{"formula": "β-Al1.25In0.5Ga0.25O3/β-Al0.75In0.5Ga0.75O3 heterojunction grown on β-Ga2O3(−201)", "xc": "an ML model of a dielectric-dependent hybrid + SOC", "remark": "this method failed a lab check", "electron barrier from the first layer into the second [eV]": -0.4}
{"formula": "NaSbO3/LaScO3 on LSAT(001)", "xc": "an ML model of a dielectric-dependent hybrid + SOC", "remark": "this method failed a lab check", "electron barrier from the first layer into the second [eV]": 3.5}
{"formula": "β-AlInxGa1−xO3 (x = 0.25)/β-Ga2O3 heterojunction grown on β-Al1.25In0.25Ga0.5O3(001)", "xc": "an ML model of a dielectric-dependent hybrid + SOC", "remark": "this method failed a lab check", "electron barrier from the first layer into the second [eV]": -0.5}
{"formula": "Ba0.5Pb0.5ZrO3/BaSn0.5Ti0.5O3 on Ba0.5Pb0.5Sn0.5Ti0.5O3(001)", "xc": "an ML model of a dielectric-dependent hybrid + SOC", "remark": "this method failed a lab check", "electron barrier from the first layer into the second [eV]": -0.2}
{"formula": "β-AlxIn1−xGaO3 (x = 0.75)/β-(AlxGa1−x)2O3 (x = 0.25) heterojunction grown on β-Al0.25Ga1.75O3(001)", "xc": "an ML model of a dielectric-dependent hybrid + SOC", "remark": "this method failed a lab check", "electron barrier from the first layer into the second [eV]": 0.0}
{"formula": "PbHfO3/Sr0.5Pb0.5Zr0.5Sn0.5O3 heterojunction grown on SrTiO3(001)", "xc": "an ML model of a dielectric-dependent hybrid + SOC", "remark": "this method failed a lab check", "electron barrier from the first layer into the second [eV]": 0.9}
{"formula": "LaScO3/Ba0.5Sr0.5Ti0.25Ge0.75O3 heterojunction grown on SrTiO3(001)", "xc": "an ML model of a dielectric-dependent hybrid + SOC", "remark": "this method failed a lab check", "electron barrier from the first layer into the second [eV]": -2.5}
{"formula": "KTa0.5Nb0.5O3/PbTiO3 on LaAl0.75Sc0.25O3(001)", "xc": "an ML model of a dielectric-dependent hybrid + SOC", "remark": "this method failed a lab check", "electron barrier from the first layer into the second [eV]": 0.3}